Learned estimates of DFT results for known or invented materials (not calculations)

Within ML-r²SCAN+rVV10 with HSE06 band edges, I-42d AgInS2(110) on Cmcm Sr2Ta2O7(010) is found to have a valence band offset of the film with respect to the substrate of 2.38 eV.
Fm-3m GeTe(100) on R-3 CaPdF6(01-12) was studied in ML-r²SCAN+rVV10 with HSE06 band edges, where its valence band offset of the film with respect to the substrate equals 3.84 eV.
tetragonal cadmium germanium arsenide (101) with a rhombohedral RbTbSe₂(101̄4) overlayer, coincidence cell 2 was studied in ML-r²SCAN+rVV10 with HSE06 band edges (remark: 4f levels left out), where its valence band offset of the film with respect to the substrate equals -0.81 eV.
orthorhombic zinc silicon nitride (100) with a rhombohedral strontium nitride iodide (101̄1) overlayer was studied in ML-r²SCAN+rVV10 with HSE06 band edges, where its valence band offset of the film with respect to the substrate equals 1.84 eV.